Estimated by a model fitted to DFT

- fcc Al(110) deposited on cubic HfPdSn(110): surrogate r2SCAN+rVV10 (remark: this method failed a lab check: work of separation) work of separation 2.23 J/m²
- Pmmn TaNi3(010) on Cmcm YSi(001): surrogate r2SCAN+rVV10 work of separation 3.49 J/m²
- cubic Sc<sub>3</sub>InN(100) deposited on orthorhombic K<sub>2</sub>PtS<sub>2</sub>(001): surrogate r2SCAN+rVV10 (remark: this method failed a lab check: work of separation) work of separation 0.34 J/m²
- Ca(111)/YTaO<sub>4</sub>(010) interface: surrogate r2SCAN+rVV10 (remark: this method failed a lab check: a work of adhesion's change between two substrates) work of separation 1.16 J/m²
- Ir(111)/B-terminated AlB<sub>2</sub>(0001) interface: surrogate r2SCAN+rVV10 (remark: this method has passed no lab check, and failed one on pairs that react) work of separation 3.72 J/m²
- F-43m ScPtSb(110) on Fm-3m RbCl(110): surrogate r2SCAN+rVV10 work of separation 0.81 J/m²
- hexagonal WC(10-10) deposited on tetragonal BaTiO<sub>3</sub>(110): surrogate r2SCAN+rVV10 (remark: this method failed a lab check: work of separation) work of separation 1.36 J/m²
- P-6m2 WC(10-11) on I41/amd Sn(110): surrogate r2SCAN+rVV10 work of separation 2.68 J/m²